# ML estimates for possibly hypothetical materials (not calculations)

[ML-r2SCAN with HSE06 band edges] AuZn on GaN(000-1) (remark: this method failed a lab check): n-SBH = 1.8 eV